A fitted model's guesses for materials that may not exist (not first-principles results)

Compound, Space group, Theory, Remark, Logarithmic derivative of the magnetic moment with respect to volume
Ti3Mn2Al10Rh15, Cm, ML-r2SCAN meta-GGA, -, 0.43
SrCe6O12, R-3, ML-r2SCAN meta-GGA, -, 0.38
OVFeAs2, I-4m2, ML-r2SCAN meta-GGA, -, 0.87
Mn3Nb4Fe3Si2, R-3m, ML-r2SCAN meta-GGA, -, 1.97
MoRhO4, P21/c, ML-r2SCAN meta-GGA, -, 1.40
In2CrMnF8, P-1, ML-r2SCAN+U+rVV10, -, 0.04
Ba2DyIrO6, Fm-3m, ML-r2SCAN meta-GGA, 4f moments left out, 0.07
MgNi(CO3)2, R-3, ML-r2SCAN+U, -, 0.00
Ni3Sc, P4/mmm, ML-r2SCAN meta-GGA, -, 1.40
RhCu2Si2, I4/mmm, ML-r2SCAN meta-GGA, -, 1.86
NiAg5, Cmmm, ML-r2SCAN meta-GGA, -, 4.47
Cr2PTe6, P-31m, ML-r2SCAN+rVV10, -, 0.49
SrMn2(VO4)2, R-3, ML-r2SCAN+U, -, 0.09
Sc3Ni, Pnma, ML-r2SCAN meta-GGA, -, 1.34
CoGe8, I4/mmm, ML-r2SCAN meta-GGA, -, 3.16
Co3Ni, Immm, ML-r2SCAN meta-GGA, -, 0.45
CrPd6Sn, P4/mmm, ML-r2SCAN meta-GGA, -, 0.56
SrCrIrC2, I-4m2, ML-r2SCAN meta-GGA, -, 1.11
ZrCu8Ir3, Pbcn, ML-r2SCAN meta-GGA, -, 3.86
La2Co3Ge5, Ibam, ML-r2SCAN meta-GGA, -, 2.33
AlTaVO6, P42nm, ML-r2SCAN+U, -, 0.61
Cu3P2Pt2O12, P21, ML-r2SCAN meta-GGA, -, 0.07
Nb21Sn3Ir3W, Pmna, ML-r2SCAN meta-GGA, -, 5.96